Surrogate-model predictions

Crystal  Theory  Remark  Interfacial work of separation [J/m^2]
orthorhombic Ir3Si4 (100)/tetragonal SmSF (001) junction  estimated r2SCAN+rVV10  this method failed a lab check: work of separation  1.27
B2 HoHg (100)/hexagonal SrAg5 (10-10) junction  estimated r2SCAN+rVV10  -  2.39
cubic Pd16S7 (110)/tetragonal CoPt (100) junction  estimated r2SCAN+rVV10  -  3.31
W5Si3-type V5Si3 (100)/cubic RbCl (100) junction  estimated r2SCAN+rVV10  this method failed a lab check: work of separation  0.75